OK so Rb2SbO3F has an ML-estimated thermal conductivity k of 0.0090 W/(cm K).